a-Te<sub>0.38</sub>Zr<sub>0.31</sub>Bi<sub>0.2</sub>Hf<sub>0.11</sub>O<sub>1.9</sub> by ML-r²SCAN+rVV10 (remark: a learned potential made the glass) -> Young's modulus 64 GPa
amorphous Sc40Te13Se47 by ML-r²SCAN+rVV10 (remark: a learned potential made the glass) -> Young's modulus 48.2 GPa